Output of a DFT surrogate for known or invented materials (not first-principles results):

Q: What does ML-r2SCAN+U give for titanium indium copper oxide (Ti₄In₂Cu₁₃O₁₉) (#8)?
A: The abs. cross section per particle volume (small sphere in water, 400–700 nm) is 6.7 μm²/μm³.

Task: estimate the ML-DFT-r2SCAN result for the Hf-Cu-Zn compound HfCu₄Zn (#216).
Answer: abs. cross section per particle volume (small sphere in water, 400–700 nm) 14 μm²/μm³

Task: estimate the ML-DFT-r2SCAN result for the W-Nb-Rh compound WNbRh (#69).
Answer: abs. cross section per particle volume (small sphere in water, 400–700 nm) 10 μm²/μm³

Task: estimate the ML-DFT-r2SCAN result for lanthanum palladium silicide (LaPdSi₃) (#107).
Answer: abs. cross section per particle volume (small sphere in water, 400–700 nm) 12 μm²/μm³

Task: estimate the ML-DFT-r2SCAN result for the Ba-Ca-In-Ga compound BaCaInGa (#216).
Answer: abs. cross section per particle volume (small sphere in water, 400–700 nm) 30 μm²/μm³

Q: What does ML-DFT-r2SCAN give for calcium tin germanide (CaSnGe) (#63)?
A: The abs. cross section per particle volume (small sphere in water, 400–700 nm) is 18 μm²/μm³.

Task: estimate the ML-DFT-r2SCAN result for LaHfONb (#129).
Answer: abs. cross section per particle volume (small sphere in water, 400–700 nm) 18 μm²/μm³

Task: estimate the ML-DFT-r2SCAN result for TiBN₂ (#38).
Answer: abs. cross section per particle volume (small sphere in water, 400–700 nm) 18 μm²/μm³